| Compound | Space group | System | Method | E_mig [eV] |
|---|---|---|---|---|
| technetium phosphide (Tc3P) | C2/m | Tc vacancy (V(Tc)) diffusion, path: the easiest | ML-r2SCAN on a learned potential's paths | 2.30 |
| GaAl3As4 | P-43m | Al migration by the interstitial mechanism, charge: 3, path: the easiest | ML-HSE06 on a learned potential's paths | 1.21 |
| scandium aluminum vanadium oxide (Sc3Al3V2O11) | R-3m | interstitial Al (Al(i)) diffusion, ion charge: 1, path: the easiest | ML-r2SCAN on a learned potential's paths | 1.45 |
| Na3Li6Ho3Sb2P4 | P21/c | interstitial Ho (Ho(i)) diffusion, ion charge: 3, path: the easiest | ML-HSE06 on a learned potential's paths | 1.16 |
| ordered SrSn1.5Si0.5 | Fmmm | interstitial Sn (Sn(i)) diffusion, path: the easiest | ML-r2SCAN on a learned potential's paths | 0.21 |
| InBS3 | Cm | S vacancy (V(S)) diffusion, path: the easiest | ML-HSE06 on a learned potential's paths | 1.06 |
| calcium chromium niobium sulfide (Ca2CrNbS6) | C2/m | S vacancy (V(S)) diffusion, ion charge: -2, path: the easiest | ML-HSE06 on a learned potential's paths | 0.85 |
| Sr3PO4 | P-3m1 | Sr vacancy (V(Sr)) diffusion, ion charge: 1, path: the easiest | ML-r2SCAN on a learned potential's paths | 1.15 |
| magnesium selenide (MgSe) | P63mc | interstitial Mg (Mg(i)) diffusion, ion charge: 2, path: the easiest | ML-r2SCAN+rVV10 on a learned potential's paths | 0.73 |
| Sr3SiO | Imma | interstitial Sr (Sr(i)) diffusion, ion charge: 2, path: the easiest | ML-HSE06 on a learned potential's paths | 0.13 |
| AgZnGa5 | C2/c | Ag migration by the vacancy mechanism, path: the easiest | ML-r2SCAN on a learned potential's paths | 0.87 |
| Li8LaMg48Sc7O64 | I4/mmm | interstitial Mg (Mg(i)) diffusion, ion charge: 2, path: the easiest | ML-r2SCAN on a learned potential's paths | 1.82 |
| ordered LiTa0.25Nb0.75O3 | R3c | O vacancy (V(O)) diffusion, ion charge: -2, path: the easiest | ML-r2SCAN on a learned potential's paths | 1.04 |
| Bi2O3 | P-421c | O migration by the vacancy mechanism, charge: -2, path: the easiest | ML-HSE06 on a learned potential's paths | 0.57 |
| calcium selenide (CaSe) | Pbcm | Ca vacancy (V(Ca)) diffusion, ion charge: 2, path: the easiest | ML-HSE06 on a learned potential's paths | 0.93 |
| scandium titanium nitride (Sc2TiN) | Immm | N vacancy (V(N)) diffusion, path: the easiest | ML-r2SCAN on a learned potential's paths | 2.56 |